Lu2Ni2Ga (space group Immm) by ML-r²SCAN, quasi-harmonic to first order -> mean linear thermal expansion at 300 K by r2SCAN 12.0 10⁻⁶/K
rhombohedral MgNb4N4 (space group #166) by ML-DFT-r2SCAN -> mean linear thermal expansion at 300 K 6.4 ppm/K
tetragonal NaAgO (space group #139) by ML-r²SCAN, quasi-harmonic to first order -> mean linear thermal expansion at 300 K by r2SCAN 16.0 10⁻⁶/K
cubic Ga4C3 (space group #220) by ML-r²SCAN, quasi-harmonic to first order -> mean linear thermal expansion at 300 K by r2SCAN 7.7 10⁻⁶/K
orthorhombic Mg5Te4Se (space group #60) by ML-r²SCAN, quasi-harmonic to first order -> mean linear thermal expansion at 300 K by r2SCAN 11.7 10⁻⁶/K
tetragonal YSnGePt3 (space group #83) by ML-r²SCAN, quasi-harmonic to first order -> mean linear thermal expansion at 300 K by r2SCAN 11.0 10⁻⁶/K
TaV2C2 (space group R-3m) by ML-r²SCAN, quasi-harmonic to first order -> mean linear thermal expansion at 300 K by r2SCAN 5.2 10⁻⁶/K
MnRh2C3N6 (space group P31c) by ML-r²SCAN, quasi-harmonic to first order -> mean linear thermal expansion at 300 K by r2SCAN 5.3 10⁻⁶/K
triclinic TiNbSe5 (space group #2) by ML-DFT-r2SCAN -> mean linear thermal expansion at 300 K 13.9 ppm/K
tetragonal Y2HfP3 (space group #139) by ML-r²SCAN, quasi-harmonic to first order -> mean linear thermal expansion at 300 K by r2SCAN 9.0 10⁻⁶/K
In3Al5O12 (space group Ia-3d) by ML-DFT-r2SCAN -> mean linear thermal expansion at 300 K 7.5 ppm/K
orthorhombic ZnAl2S4 (space group #74) by ML-r²SCAN, quasi-harmonic to first order -> mean linear thermal expansion at 300 K by r2SCAN 7.7 10⁻⁶/K
triclinic In5Se7 (space group #2) by ML-r²SCAN+rVV10, quasi-harmonic to first order -> mean linear thermal expansion at 300 K by r2SCAN 14.4 10⁻⁶/K
Mg2V2O7 (space group C2/c) by ML-r²SCAN, quasi-harmonic to first order -> mean linear thermal expansion at 300 K by r2SCAN 2.8 10⁻⁶/K
Y8Sc7InO24 (space group P-1) by ML-r²SCAN, quasi-harmonic to first order -> mean linear thermal expansion at 300 K by r2SCAN 7.8 10⁻⁶/K
monoclinic Hf6Zr6BeAlN (space group #6) by ML-r²SCAN, quasi-harmonic to first order -> mean linear thermal expansion at 300 K by r2SCAN 7.1 10⁻⁶/K
monoclinic MgTl4Pb3Se8 (space group #15) by ML-r²SCAN, quasi-harmonic to first order -> mean linear thermal expansion at 300 K by r2SCAN 21.6 10⁻⁶/K
orthorhombic FeP (space group #62) by ML-DFT-r2SCAN -> mean linear thermal expansion at 300 K 8.5 ppm/K
triclinic SnGe7S8 (space group #1) by ML-r²SCAN+rVV10 -> mean linear thermal expansion at 300 K 10.7 ppm/K
tetragonal Sr4CaHo4Mg3In2Cu2 (space group #129) by ML-r²SCAN, quasi-harmonic to first order -> mean linear thermal expansion at 300 K by r2SCAN 15.4 10⁻⁶/K
tetragonal LaRhGe2Si (space group #107) by ML-r²SCAN, quasi-harmonic to first order -> mean linear thermal expansion at 300 K by r2SCAN 11.0 10⁻⁶/K
tetragonal Y2GeSe (space group #122) by ML-r²SCAN+rVV10 -> mean linear thermal expansion at 300 K 10.4 ppm/K
tetragonal CuCoBi2 (space group #122) by ML-r²SCAN+rVV10, quasi-harmonic to first order -> mean linear thermal expansion at 300 K by r2SCAN 12.2 10⁻⁶/K
monoclinic Sr4ZrTi3O12 (space group #3) by ML-DFT-r2SCAN -> mean linear thermal expansion at 300 K 9.8 ppm/K
hexagonal PaTi42Ga7P15 (space group #189) by ML-r²SCAN, quasi-harmonic to first order -> mean linear thermal expansion at 300 K by r2SCAN 8.5 10⁻⁶/K
orthorhombic Y3BC2 (space group #63) by ML-r²SCAN, quasi-harmonic to first order -> mean linear thermal expansion at 300 K by r2SCAN 7.3 10⁻⁶/K
orthorhombic NaSrBiO3 (space group #23) by ML-r²SCAN, quasi-harmonic to first order -> mean linear thermal expansion at 300 K by r2SCAN 15.0 10⁻⁶/K
monoclinic Sn2TaO6 (space group #15) by ML-r²SCAN, quasi-harmonic to first order -> mean linear thermal expansion at 300 K by r2SCAN 4.4 10⁻⁶/K
Cu2Pd5PbSe5 (space group I4/mmm) by ML-r²SCAN, quasi-harmonic to first order -> mean linear thermal expansion at 300 K by r2SCAN 14.1 10⁻⁶/K
cubic Sc6Ru7Al16 (space group #225) by ML-DFT-r2SCAN -> mean linear thermal expansion at 300 K 8.6 ppm/K
CaTi3Cu2Sn3O15 (space group Pmm2) by ML-DFT-r2SCAN -> mean linear thermal expansion at 300 K 7.0 ppm/K
triclinic Na3Cs3Sc2F12 (space group #1) by ML-r²SCAN, quasi-harmonic to first order -> mean linear thermal expansion at 300 K by r2SCAN 27.7 10⁻⁶/K